Estimated by a model fitted to DFT

Compound & Symmetry & Case & Functional & Remark & Result \\
\hline
4H-SiC & P63mc & Cl on C's site next to interstitial Mn & ML-estimated HSE06 & shallow levels aren't counted & (4+/3+) defect level above the top of the valence band 0.49 eV \\
SnO & P4/nmm & Nb migration by the interstitial mechanism, tetragonal, charge +2 & estimated r2SCAN & - & migration barrier 1.09 eV \\
monoclinic hafnium dioxide & - & $\mathrm{Fe_{Hf}}$-$\mathrm{C_{O}}$ pair & estimated HSE06 & - & E$_b$ (positive = bound) for $\mathrm{C_{O}}^{1+}$ + $\mathrm{Fe_{Hf}}^{1-}$ ⇌ ($\mathrm{C_{O}}$–$\mathrm{Fe_{Hf}}$)$^{0}$ 2.11 eV \\
diamond cubic elemental silicon & - & vanadium interstitial defect adjacent to substitutional vanadium & surrogate HSE06 & shallow levels aren't counted & (2+/1+) defect level above the top of the valence band 0.03 eV \\
monoclinic zirconium oxide & No. 14 & $\mathrm{In_{Zr}}$-$\mathrm{C_{O}}$ pair & estimated HSE06 & shallow levels aren't counted & (0/3-) defect level above the top of the valence band 3.24 eV \\
C & Fd-3m & Mn on C's site next to N on C's site & ML-estimated HSE06 & - & E$_b$ (positive = bound) for $\mathrm{Mn_{C}}^{0}$ + $\mathrm{N_{C}}^{0}$ ⇌ ($\mathrm{Mn_{C}}$–$\mathrm{N_{C}}$)$^{0}$ 3.34 eV \\
low quartz (silicon dioxide) & - & $\mathrm{Sc_{Si}}$-$\mathrm{Mg_{Si}}$ pair & ML-estimated HSE06 & shallow levels aren't counted & (0/1-) defect level above the top of the valence band 2.41 eV \\
HfZrO4 & Pc & Al on Zr's site next to Sb on Hf's site, an ordered alloy & ML-predicted HSE06 & - & E$_b$ (positive = bound) for $\mathrm{Al_{Zr}}^{1-}$ + $\mathrm{Sb_{Hf}}^{1+}$ ⇌ ($\mathrm{Al_{Zr}}$–$\mathrm{Sb_{Hf}}$)$^{0}$ 0.38 eV \\
wurtzite ZnO & P63mc & Ga on Zn's site next to Si on O's site & ML-HSE06 & shallow levels aren't counted & (5+/3+) defect level above the top of the valence band 0.13 eV \\
zinc-blende ZnSe & F-43m & F on Se's site next to interstitial O & estimated HSE06 & shallow levels aren't counted & (1+/1-) defect level above the top of the valence band 2.21 eV \\
beta-Ga2O3 & C2/m & As on O's site next to Ti on Ga's site & ML-estimated HSE06 & - & E$_b$ (positive = bound) for Fermi level at the host's own trapped hole's level -1.35 eV \\
bixbyite indium sesquioxide & - & $\mathrm{N_{i}}$-$\mathrm{Be_{i}}$ pair & ML-predicted HSE06 & - & E$_b$ (positive = bound) for $\mathrm{Be_{i}}^{2+}$ + $\mathrm{N_{i}}^{1+}$ ⇌ ($\mathrm{Be_{i}}$–$\mathrm{N_{i}}$)$^{3+}$ -0.29 eV \\